Estimated by a model fitted to DFT

| Crystal | Symmetry | System | Method | Remark | Result |
|---|---|---|---|---|---|
| 4H-SiC | - | Cr–Cu defect pair ($\mathrm{Cr_{i}}$–$\mathrm{Cu_{Si}}$) | ML-HSE06 | - | association energy (E$_{F}$ at the CBM, energy released on pairing) 1.48 eV |
| SiGe | F-43m | Ni migration by the interstitial mechanism, ordered zinc-blende, charge +1 | ML-estimated r2SCAN | - | migration barrier 0.31 eV |
| monoclinic InGaZnO$_{4}$ | P2/m | La–In defect pair ($\mathrm{La_{Zn}}$–$\mathrm{In_{O}}$), chemically ordered alloy | ML-predicted HSE06 | - | association energy (($\mathrm{In_{O}}$–$\mathrm{La_{Zn}}$)$^{••••}$ formed from $\mathrm{In_{O}}^{•••}$ + $\mathrm{La_{Zn}}^{•}$, energy released on pairing) -0.73 eV |
| Ge | Fd-3m | Ta migration by the interstitial mechanism, diamond-cubic, charge +2 | estimated r2SCAN | - | migration barrier 1.64 eV |
| diamond cubic Si | Fd-3m | Au on Si's site next to Sn on Si's site | ML-predicted HSE06 | shallow levels aren't counted | charge-state transition level (0/−) under the CBM 0.47 eV |
| zinc-blende ZnSe | - | La–In defect pair ($\mathrm{La_{Zn}}$–$\mathrm{In_{Zn}}$) | surrogate HSE06 | shallow levels aren't counted | charge-state transition level (+/0) referenced to the VBM 2.41 eV |
| alpha-quartz SiO2 | P3221 | vacancy of O next to interstitial Si | surrogate HSE06 | shallow levels aren't counted | charge-state transition level (0/−) referenced to the VBM 6.56 eV |
| alpha-Al$_{2}$O$_{3}$ | - | vacancy–Li defect pair ($\mathrm{V_{Al}}$–$\mathrm{Li_{Al}}$) | surrogate HSE06 | shallow levels aren't counted | charge-state transition level (3−/4−) referenced to the VBM 2.56 eV |
| monoclinic ZrO$_{2}$ | P2$_{1}$/c | Zn–La defect pair ($\mathrm{Zn_{Zr}}$–$\mathrm{La_{Zr}}$) | ML-estimated HSE06 | shallow levels aren't counted | charge-state transition level (0/−) referenced to the VBM 0.93 eV |
| zinc-blende CdTe | F-43m | As on Te's site next to Ni on Cd's site | ML-HSE06 | - | association energy (($\mathrm{As_{Te}}$–$\mathrm{Ni_{Cd}}$)$^{•}$ formed from $\mathrm{As_{Te}}^{•}$ + $\mathrm{Ni_{Cd}}^{×}$, energy released on pairing) 0.23 eV |
| 2H-MoS$_{2}$ | P6$_{3}$/mmc | Y–B defect pair ($\mathrm{Y_{Mo}}$–$\mathrm{B_{Mo}}$) | estimated HSE06 | shallow levels aren't counted | charge-state transition level (2−/3−) referenced to the VBM 1.13 eV |
| argutite (GeO$_{2}$) | - | S–Li defect pair ($\mathrm{S_{O}}$–$\mathrm{Li_{Ge}}$) | estimated HSE06 | shallow levels aren't counted | charge-state transition level (4+/3+) referenced to the VBM 0.87 eV |
| zincite (ZnO) | - | H–Si defect pair ($\mathrm{H_{i}}$–$\mathrm{Si_{O}}$) | ML-predicted HSE06 | shallow levels aren't counted | charge-state transition level (3+/+) under the CBM 2.03 eV |
| monoclinic ordered Hf$_{0.5}$Zr$_{0.5}$O$_{2}$ | Pc | Ge–As defect pair ($\mathrm{Ge_{Zr}}$–$\mathrm{As_{O}}$), chemically ordered alloy | estimated HSE06 | shallow levels aren't counted | charge-state transition level (3+/+) under the CBM 3.2 eV |
| fluorite CeO$_{2}$ | - | Ta–Al defect pair ($\mathrm{Ta_{Ce}}$–$\mathrm{Al_{Ce}}$) | estimated HSE06 | - | association energy (($\mathrm{Al_{Ce}}$–$\mathrm{Ta_{Ce}}$)$^{••}$ formed from $\mathrm{Al_{Ce}}^{•}$ + $\mathrm{Ta_{Ce}}^{•}$, energy released on pairing) 0.45 eV |
| C-type Y$_{2}$O$_{3}$ | - | H–Sr defect pair ($\mathrm{H_{i}}$–$\mathrm{Sr_{Y}}$) | ML-HSE06 | - | association energy (($\mathrm{Sr_{Y}}$–$\mathrm{H_{i}}$)$^{×}$ formed from $\mathrm{Sr_{Y}}$′ + $\mathrm{H_{i}}^{•}$, energy released on pairing) 0.39 eV |
| wurtzite AlN | P6$_{3}$mc | Lu–C defect pair ($\mathrm{Lu_{Al}}$–$\mathrm{C_{N}}$) | surrogate HSE06 | shallow levels aren't counted | charge-state transition level (+/0) referenced to the VBM 0.62 eV |
| HfSiO4 | I41/amd | B on Si's site next to In on Hf's site | estimated HSE06 | shallow levels aren't counted | charge-state transition level (0/−) referenced to the VBM 1.4 eV |
| 2H-WSe$_{2}$ | - | Nb–Mg defect pair ($\mathrm{Nb_{W}}$–$\mathrm{Mg_{W}}$) | surrogate HSE06 | - | association energy (($\mathrm{Mg_{W}}$–$\mathrm{Nb_{W}}$)′′′′ formed from $\mathrm{Mg_{W}}$′′′ + $\mathrm{Nb_{W}}$′, energy released on pairing) -1.33 eV |
| antiferrodistortive SrTiO$_{3}$ | - | Te–La defect pair ($\mathrm{Te_{O}}$–$\mathrm{La_{Sr}}$) | estimated HSE06 | - | association energy (($\mathrm{La_{Sr}}$–$\mathrm{Te_{O}}$)$^{•••••••}$ formed from $\mathrm{La_{Sr}}^{•}$ + $\mathrm{Te_{O}}^{••••••}$, energy released on pairing) -0.21 eV |
| BAs | F-43m | Ni migration by the interstitial mechanism, zinc-blende, charge +1 | estimated r2SCAN | - | migration barrier 1.1 eV |
| rock-salt MgO | - | Br–vacancy pair moving on the O sublattice, q = +3 | ML-predicted HSE06 | - | migration barrier 2.6 eV |
| baddeleyite-type HfO$_{2}$ | - | K–Mg defect pair ($\mathrm{K_{i}}$–$\mathrm{Mg_{Hf}}$) | ML-estimated HSE06 | - | association energy (($\mathrm{Mg_{Hf}}$–$\mathrm{K_{i}}$)$^{•}$ formed from $\mathrm{Mg_{Hf}}^{×}$ + $\mathrm{K_{i}}^{•}$, energy released on pairing) 0.74 eV |
| hexagonal GaN | - | Sc–Sb defect pair ($\mathrm{Sc_{Ga}}$–$\mathrm{Sb_{Ga}}$) | ML-predicted HSE06 | - | association energy (neutral defects, energy released on pairing) 0.04 eV |